# Estimates from a network trained on simulations for materials that may not exist (not calculations)

Within ML-r2SCAN+rVV10, R-3m CuCrO₂ (1-102)/Cmcm Ta₃N₅ (001), coincidence cell 2 (remark: this method failed a lab check) is found to have an ideal work of separation of 1.73 J m-2.
Within ML-r2SCAN+rVV10, C2/c PrNbO₄ (010)/Pnma BaCu₂S₂ (001) (remark: this method failed a lab check) is found to have an ideal work of separation of 0.91 J m-2.
Within ML-r2SCAN+rVV10, Fm-3m HfC (100)/P2₁/m HfS₃ (001) (remark: this method failed a lab check) is found to have an ideal work of separation of 0.58 J m-2.
Within ML-r2SCAN+rVV10, Fm-3m Ag (110)/P-4m2 HgCdTe₂ (100) [zincblende (110)] (remark: this method failed a lab check) is found to have an ideal work of separation of 1.07 J m-2.
Pnma HfSi(001) on P-3m1 Pd3P2S8(0001) was studied in ML-r2SCAN+rVV10 (remark: this method failed a lab check), where its ideal work of separation equals 1.03 J m-2.
Pnma CuSbS₂ (100)/Pnma YScO₃ (001) was studied in ML-r2SCAN+rVV10 (remark: this method failed a lab check), where its ideal work of separation equals 0.90 J m-2.
Within ML-r2SCAN+rVV10, Pm-3m NbRh₃ (100)/Fd-3m MgAl₂O₄ (111), coincidence cell 2 (remark: this method failed a lab check) is found to have an ideal work of separation of 2.90 J m-2.
Im-3m Li (100)/P-42₁m AgYTe₂ (001) was studied in ML-r2SCAN+rVV10 (remark: this method failed a lab check), where its ideal work of separation equals 1.03 J m-2.
P6₃/mmc GaSe (0001)/P-3m1 Sb₂Te (0001) was studied in ML-r2SCAN+rVV10 (remark: this method failed a lab check), where its ideal work of separation equals 0.27 J m-2.
Pbam Bi₂Al₄O₉ (100)/C2/m Ga₄GeO₈ (20-1) was studied in ML-r2SCAN+rVV10 (remark: this method failed a lab check), where its ideal work of separation equals 0.21 J m-2.
Fm-3m PbS(100) on P-3m1 Ta2C(0001), fit 2 was studied in ML-r2SCAN+rVV10 (remark: this method failed a lab check), where its ideal work of separation equals 3.02 J m-2.
P4/nmm HfSiS (001)/Pnma GdScO₃ (100) was studied in ML-r2SCAN+rVV10 (remark: this method failed a lab check), where its ideal work of separation equals 0.75 J m-2.
R3m MoS2(0001) on P63/mmc SrIn2P2(0001), fit 2 was studied in ML-r2SCAN+rVV10 (remark: this method failed a lab check), where its ideal work of separation equals 0.70 J m-2.
Within ML-r2SCAN+rVV10, I4₁/amd TaBO₄ (100)/Fd-3m Ge (111) (remark: this method failed a lab check) is found to have an ideal work of separation of 1.03 J m-2.
Within ML-r2SCAN+rVV10, Fm-3m NbN (100)/I-42d ZnCN₂ (110) (remark: this method failed a lab check) is found to have an ideal work of separation of 0.97 J m-2.
P4/nmm AgLaOS (001)/P4/nmm ThOTe (001) was studied in ML-r2SCAN+rVV10 (remark: this method failed a lab check), where its ideal work of separation equals 0.78 J m-2.
Within ML-r2SCAN+rVV10, I41/a SrAu2O4(100) on P21/m V2O5(001) (remark: this method failed a lab check) is found to have an ideal work of separation of 0.69 J m-2.
P4/n SrBr₂ (110)/Cmc2₁ Si₂N₂O (010) was studied in ML-r2SCAN+rVV10 (remark: this method failed a lab check), where its ideal work of separation equals 0.98 J m-2.
P4₂/mnm RuO₂ (100)/Fm-3m Al (111) was studied in ML-r2SCAN+rVV10 (remark: this method failed a lab check), where its ideal work of separation equals 4.48 J m-2.
Pm-3m SrTl (110)/R-3m KSmS₂ (10-14) was studied in ML-r2SCAN+rVV10 (remark: this method failed a lab check), where its ideal work of separation equals 0.65 J m-2.
Within ML-r2SCAN+rVV10, Fd-3m Lu₂Ti₂O₇ (100)/F-43m BeS (100), coincidence cell 3 (remark: this method failed a lab check) is found to have an ideal work of separation of 1.82 J m-2.
Within ML-r2SCAN+rVV10, P4/nmm BaZrN₂ (001)/R-3 BaSnF₆ (11-20) (remark: this method failed a lab check) is found to have an ideal work of separation of 0.64 J m-2.
Within ML-r2SCAN+rVV10, C2/m TaAs₂ (20-1)/P6₃/mmc InGaO₃ (10-12) (remark: this method failed a lab check) is found to have an ideal work of separation of 1.49 J m-2.
P6₃/mmc MoS₂ (0001)/P2₁ Te₂O₅ (001) was studied in ML-r2SCAN+rVV10 (remark: this method failed a lab check), where its ideal work of separation equals 0.26 J m-2.